# A fitted model's guesses for real and hypothetical materials (not calculations)

[ML-DFT-r2SCAN] Dy3O2F5 (Pnma): C33 = 213 GPa
[ML-DFT-r2SCAN] VWGe (I4/mmm): C33 = 386 GPa
[ML-r2SCAN+rVV10] In2Te2Se (Cc): C33 = 44 GPa
[ML-DFT-r2SCAN] TaNiSi4 (P4/mmm): C33 = 307 GPa
[ML-DFT-r2SCAN] La3Ga4Pd7Rh3W (P-3m1): C33 = 173 GPa
[ML-DFT-r2SCAN] Sc4Zn3Al (R-3m): C33 = 187 GPa
[ML-r2SCAN+U] Ca2U2FeSb5O18 (C2/c): C33 = 114 GPa
[ML-DFT-r2SCAN] LiSc5Se8 (C2/m): C33 = 87 GPa
[ML-DFT-r2SCAN] Co2Ti3Ag4 (P-3m1): C33 = 212 GPa
[ML-DFT-r2SCAN] BaSr2Zr2Zn5Ir (P6/mmm): C33 = 74 GPa
[ML-DFT-r2SCAN] BaSnPtN2 (Cmmm): C33 = 162 GPa
[ML-DFT-r2SCAN] NbMg2 (P6_422): C33 = 142 GPa